Estimates, from a fitted model

IrMnO3 has an ML-estimated elastic constant C11 of 230 GPa at room temperature.
Sr4In3Cd2As7 has an ML-estimated elastic constant C11 of 110 GPa at room temperature.